CaMgSn<sub>6</sub> (P4/mmm) by ML-r2SCAN -> formation energy with SOC -0.12 eV/atom